Surrogate-model predictions

Formula; Theory; Remark; Result
film of cubic RbMnF3(100) on trigonal TiS2(0001); estimated r2SCAN+rVV10; -; work of interfacial separation 0.37 J m-2
Pd2Si(11−21) covered by Cu3Au(111); estimated r2SCAN+rVV10; this method has passed no lab check, and failed one on pairs that react; work of separation (WoS) 2.81 J m-2
Ir(111) on TiSi2(111) (C54 structure); estimated r2SCAN+rVV10; this method has passed no lab check, and failed one on pairs that react; work of separation (WoS) 4.18 J m-2
film of cubic CdF2(110) on cubic PbTe(110); estimated r2SCAN+rVV10; -; work of interfacial separation 0.74 J m-2
film of trigonal MgBe2N2(10-11) on cubic CaS(100); estimated r2SCAN+rVV10; -; work of interfacial separation 0.47 J m-2
Hf(0001) on LaPO4(001) (monazite structure); estimated r2SCAN+rVV10; this method failed a lab check: a work of adhesion's change between two substrates; work of separation (WoS) 1.39 J m-2
film of orthorhombic FeAl6(111) on tetragonal PtS(001); estimated r2SCAN+rVV10; this method failed a lab check: work of separation; work of interfacial separation 2.11 J m-2
film of tetragonal CoSn2(101) on hexagonal Mg(0001); estimated r2SCAN+rVV10; -; work of interfacial separation 1.28 J m-2
P63/mmc PtSn(10-10) on P-62m Pt2Ge(10-10); estimated r2SCAN+rVV10; -; work of interfacial separation 2.25 J m-2
film of tetragonal Ni2B(101) on rhombohedral Y6WO12(01-12); estimated r2SCAN+rVV10; this method failed a lab check: work of separation; work of interfacial separation 1.4 J m-2
Imma Zn2SnO4(001) [spinel (100)] on I-42m Cu2ZnSiTe4(001); estimated r2SCAN+rVV10; -; work of interfacial separation 0.96 J m-2
film of rhombohedral Sb(0001) on cubic GaP(110); estimated r2SCAN+rVV10; this method failed a lab check: work of separation; work of interfacial separation 0.4 J m-2
P63/mmc Nd(0001) on P63/mmc Tm(0001); estimated r2SCAN+rVV10; -; work of interfacial separation 2.17 J m-2
Cmce Ga(001) on R-3m Bi2Te2S(0001); estimated r2SCAN+rVV10; this method failed a lab check: work of separation; work of interfacial separation 0.51 J m-2
film of tetragonal TiAl(110) on hexagonal ZrB2(10-11); estimated r2SCAN+rVV10; -; work of interfacial separation 3.18 J m-2
Os(0001) on ZrN(001) (rock salt structure); estimated r2SCAN+rVV10; this method has passed no lab check, and failed one on pairs that react; work of separation (WoS) 3.22 J m-2
Fm-3m Yb(100) on F-43m GaSb(110); estimated r2SCAN+rVV10; this method failed a lab check: work of separation; work of interfacial separation 1.65 J m-2
MgF2(101) covered by Ce(111); estimated r2SCAN+rVV10; this method failed a lab check: a work of adhesion's change between two substrates; work of separation (WoS) 0.84 J m-2
film of orthorhombic AlGaN2(010) [wurtzite (10-10)] on tetragonal Ba2OTe(001); estimated r2SCAN+rVV10; -; work of interfacial separation 1.23 J m-2
Fm-3m RbBr(100) on Fd-3m Gd2Ti2O7(100); estimated r2SCAN+rVV10; -; work of interfacial separation 0.67 J m-2
film of rhombohedral LaCuO3(11-20) on orthorhombic BaNb2O6(010); estimated r2SCAN+rVV10; this method failed a lab check: work of separation; work of interfacial separation 1.42 J m-2
Mo-terminated SrMoO3(001) covered by Pt3Sn(111); estimated r2SCAN+rVV10; this method has passed no lab check, and failed one on pairs that react; work of separation (WoS) 1.86 J m-2
Ir(001) on Ti5Si3(10−10) (Mn5Si3 structure); estimated r2SCAN+rVV10; this method has passed no lab check, and failed one on pairs that react; work of separation (WoS) 5.72 J m-2
film of bcc Li(100) on tetragonal CuAu(110); estimated r2SCAN+rVV10; -; work of interfacial separation 2.4 J m-2